Predictions of a model fitted to DFT (not first-principles results):

ScNi15Pd12Au3 (I-4m2), (100) surface
functional: an ML model of the study of adsorption in HSE06+D4 (starting from r2SCAN's structures)
adsorption energy ΔE_O calculated with HSE06+D4: -0.25 eV

Zn5Ir3 (Cmmm), (221) surface
functional: ML-RPBE
RPBE adsorption energy of OH: 0.04 eV

(1 0 3) Ti$_3$ReFe$_2$ surface (P4/mmm)
functional: ML-r²SCAN
hydrogen adsorption energy calculated with the r²SCAN functional: -1.20 eV

(1 2 $\bar{1}$) Rh$_4$Sn$_3$Te surface (Pm)
functional: ML-r²SCAN
hydrogen adsorption energy calculated with the r²SCAN functional: -0.54 eV

HgMo6Se8 (R-3), (11-20) surface
functional: an ML model of the study of adsorption in HSE06 (starting from r2SCAN's structures)
adsorption energy E$_{ads}$ of O at the HSE06 level: 0.91 eV

(0 1 0) Ce$_2$Ru$_2$Pb surface (Cmmm)
functional: an ML model of the study of adsorption in HSE06 (starting from r2SCAN's structures)
adsorption energy E$_{ads}$ of H at the HSE06 level: -0.77 eV

(1 0 0) LaAu$_4$Zn$_2$ surface (P2$_1$3)
functional: ML-RPBE
RPBE adsorption energy of OH: -1.09 eV

Y3IrAg2 (Cmmm), (100) surface
functional: ML-RPBE
RPBE ΔE$_{ads}$(*H): -0.66 eV

(0 0 1) Bi$_{10}$Ge$_{11}$Sb$_2$S$_{23}$ surface (Pm)
functional: ML-RPBE
RPBE ΔE$_{ads}$(*H): 0.48 eV

(1 1 2) AlB surface (Cmcm)
functional: an ML model of the study of adsorption in HSE06 (starting from r2SCAN's structures)
adsorption energy E$_{ads}$ of F at the HSE06 level: -1.77 eV

(1 1 0) Cu$_2$F$_3$ surface (Imm2)
functional: ML-BEEF-vdW, on RPBE's structures
H adsorption energy (BEEF-vdW): -0.34 eV

GePd2Sm(111) (No. 51)
functional: an ML model of the study of adsorption in HSE06+D4 (starting from r2SCAN+rVV10's structures)
adsorption energy ΔE_S calculated with HSE06+D4: -2.14 eV

MnScN2 (R-3m), (10-14) surface
functional: ML-r²SCAN
hydrogen adsorption energy calculated with the r²SCAN functional: -0.28 eV

(0 0 1) Co$_3$Rh$_4$Ni$_2$Pd$_6$ surface (I4/mmm)
functional: ML-r²SCAN
CH$_3$ adsorption energy (r2SCAN): 0.73 eV

(0001) ferric borate surface (R$\bar{3}$)
functional: an ML model of the study of adsorption in HSE06 (starting from r2SCAN's structures)
energy of adsorption of OH from the Heyd–Scuseria–Ernzerhof (HSE06) functional: 2.11 eV

(10$\bar{1}$0) Sr$_3$La$_6$Hf$_3$Sn$_7$ surface (P6$_3$/mmc)
functional: ML-r²SCAN
hydrogen adsorption energy calculated with the r²SCAN functional: -1.15 eV